hexagonal TiSe(10-10) deposited on rhombohedral PtTe(0001) / ML-r²SCAN+rVV10 / contact potential Vc: -0.77 eV
tetragonal In(110) deposited on cubic SrMg(100) / ML-r²SCAN+rVV10 / contact potential Vc: 0.77 eV
tetragonal RuO2(110) deposited on cubic ThGe(100) / ML-r²SCAN+rVV10 / contact potential Vc: 1.80 eV
Pmmn Ag3Sn(001) on Fm-3m TaN(100) / ML-r²SCAN+rVV10 / contact potential Vc: 1.32 eV
hexagonal ZrNi3(0001) deposited on cubic MgPd(100), lattice match 3 / ML-r²SCAN+rVV10 / contact potential Vc: 0.16 eV
hexagonal WC(10-10) deposited on cubic YbPd(110) / ML-r²SCAN+rVV10 / contact potential Vc: 2.25 eV
cubic HfW2(111) deposited on cubic PaAs(100) / ML-r²SCAN+rVV10 / contact potential Vc: 1.80 eV
Pmmn TaNi3(001) on Pm-3m Ti3AlN(100) / ML-r²SCAN+rVV10 / contact potential Vc: 0.90 eV
cubic Na(110) deposited on AuGa(100) [Pm-3m] / ML-r²SCAN+rVV10 / contact potential Vc: -1.89 eV
monoclinic Ta2Se3(10-1) deposited on cubic Au(110), lattice match 2 / ML-r²SCAN+rVV10 / contact potential Vc: -0.49 eV
cubic HfMo2(111) deposited on orthorhombic YGe3(010), lattice match 2 / ML-r²SCAN+rVV10 / contact potential Vc: -0.65 eV
cubic ScAl3(100) deposited on cubic Li(110), lattice match 2 / ML-r²SCAN+rVV10 / contact potential Vc: 1.12 eV
tetragonal In(110) deposited on orthorhombic Cu2GeTe3(010), lattice match 4 / ML-r²SCAN+rVV10 / contact potential Vc: -0.53 eV
orthorhombic ScGe2(001) deposited on orthorhombic Pd2B(010) / ML-r²SCAN+rVV10 / contact potential Vc: -0.40 eV
orthorhombic CaTi2O4(001) deposited on orthorhombic V3B4(001) / ML-r²SCAN+rVV10 / contact potential Vc: -1.21 eV
trigonal PtSe2(0001) deposited on orthorhombic AuSn4(001) / ML-r²SCAN+rVV10 / contact potential Vc: 0.63 eV